Surrogate-model predictions for known or invented materials:

Compound & Space group & Theory & ε(0) \\
\hline
barium titanium oxide Ba$_{2}$Ti$_{3}$O$_{8}$ & No. 35 & ML-DFT-HSE06 & 39.8 \\
Na3CaSb2(PO4)3 & P-1 & ML-r2SCAN+U, with HSE06's ε∞ & 9.6 \\
Ag2GaBSe4 & I-4 & ML-r2SCANh & 9.8 \\
Ca2PN3 & P-1 & ML-DFT-r2SCAN & 15.1 \\
praseodymium palladium oxide Pr$_{2}$Pd$_{2}$O$_{7}$ & No. 227 & ML-DFT-HSE06 & 16.3 \\
ordered Hg$_{0.2}$Zn$_{0.8}$S & No. 160 & ML-r2SCAN and r2SCAN+rVV10 & 10.2 \\
barium cobalt sulfide BaCo$_{2}$S$_{3}$ & No. 63 & ML-DFT-r2SCAN & 16.8 \\
zinc tantalum nitride ZnTa$_{2}$N$_{4}$ & No. 160 & ML-DFT-r2SCAN & 89 \\
zirconium molybdenum oxide ZrMo$_{3}$O$_{8}$ & No. 164 & ML-DFT-r2SCAN & 21.9 \\
Al$_{7}$BO$_{12}$ & No. 119 & ML-DFT-r2SCAN & 8.3 \\
Ba2ZnO4 & P21/c & ML-r2SCAN+U and HSE06 & 16.5 \\
cobalt scandium fluoride CoScF$_{6}$ & No. 2 & ML-r2SCAN+U and HSE06 & 8.5 \\
magnesium nickel fluoride MgNi$_{3}$F$_{8}$ & No. 166 & ML-r2SCAN+U+rVV10 and HSE06 & 4.69 \\
Ti$_{9}$Si$_{5}$MoO$_{31}$ & No. 147 & ML-DFT-HSE06 & 34.6 \\
MgBa(CO3)2 & R-3 & ML-r2SCAN+U and HSE06 & 9.2 \\
barium yttrium oxide BaY$_{2}$O$_{4}$ & No. 227 & ML-DFT-r2SCAN & 14.5 \\
gadolinium manganese gallium oxide Gd$_{8}$MnGa$_{7}$O$_{24}$ & No. 14 & ML-r2SCANh & 20.0 \\
AgCd$_{2}$Na$_{3}$Ge$_{2}$Te$_{4}$Se$_{4}$ & No. 42 & ML-DFT-r2SCAN & 11.5 \\
La2WO6 & Pbca & ML-DFT-r2SCAN & 27.3 \\
nickel platinum oxide Ni$_{2}$PtO$_{4}$ & No. 148 & ML-r2SCAN+U and HSE06 & 9.1 \\
SrBi2S4 & Pnma & ML-r2SCAN and r2SCAN+rVV10 & 44.4 \\
NaFeB2O5 & P-1 & ML-DFT-r2SCAN & 9.8 \\
Rb2BaGeTe4 & P21212 & ML-DFT-HSE06 & 9.5 \\
cobalt zinc selenide CoZnSe$_{2}$ & No. 156 & ML-r2SCAN and r2SCAN+rVV10 & 10.0 \\
K$_{2}$BaCuN$_{6}$O$_{12}$ & No. 69 & ML-DFT-r2SCAN & 7.9 \\
lithium scandium titanium oxide LiScTi$_{2}$O$_{6}$ & No. 148 & ML-PBE0 & 27.0 \\
cesium europium cobalt oxide Cs$_{7}$EuCo$_{4}$O$_{12}$ & No. 15 & ML-DFT-r2SCAN & 12.2 \\
SbAsO$_{3}$ & No. 14 & ML-r2SCAN and r2SCAN+rVV10 & 9.3 \\
Y$_{2}$MgGeN$_{4}$ & No. 121 & ML-DFT-r2SCAN & 18.2 \\
potassium molybdenum oxide K$_{2}$MoO$_{4}$ & No. 12 & ML-DFT-r2SCAN & 6.6 \\
strontium radium lutetium oxide SrRaLu$_{4}$O$_{8}$ & No. 26 & ML-PBE0 & 19.8 \\
beryllium cadmium sulfide BeCd$_{2}$S$_{3}$ & No. 36 & ML-r2SCANh & 8.6 \\